Surrogate-model predictions

Q: What does ML-HSE give for a defect pair of a P dopant on a Si site and a Ru dopant on a Si site in 3C-carborundum?
A: The pair binding energy (positive if bound) for (P_Si-Ru_Si)^+3 formed from P_Si^+1 + Ru_Si^+2 is -0.96 eV.

Q: What does ML-predicted HSE give for a defect pair of a Cl dopant on an O site and a Nb dopant on a Zr site in monoclinic zirconium(IV) oxide [P2_1/c, monoclinic]?
A: The pair binding energy (positive if bound) for Fermi level at the host's own trapped hole's level is -0.42 eV.

Q: What does ML-predicted HSE give for interstitial F next to interstitial H in HfO2 [Pca21]?
A: The pair binding energy (positive if bound) for (F_i-H_i)^0 formed from F_i^-1 + H_i^+1 is 0.56 eV.

Task: estimate the ML-estimated HSE result for a defect pair of a C dopant on a Ga site and a Zr dopant on a Ga site in GaN (gallium mononitride).
Answer: pair binding energy (positive if bound) for EF = Ev + Eg/2 0.04 eV

Q: What does estimated HSE give for a defect pair of a La dopant on a Ga site and a Cr interstitial in monoclinic gallium sesquioxide?
A: The pair binding energy (positive if bound) for neutral pair from neutral constituents is 0.21 eV.

Q: What does ML-estimated HSE give for a defect pair of a Sn dopant on a Si site and a N interstitial in α-quartz silicon(IV) oxide [P3_221, trigonal]?
A: The pair binding energy (positive if bound) for (Sn_Si-N_i)^+1 formed from Sn_Si^0 + N_i^+1 is 0.34 eV.